Output of a DFT surrogate for materials that may not exist (not simulated directly)

[ML-DFT-r2SCAN] rhombohedral Ga3YO6 (R-3), temperature: 300: mean lattice thermal conductivity with one isotope of each element at 300 K by the Boltzmann equation in r2SCAN = 4.0 W/(m K)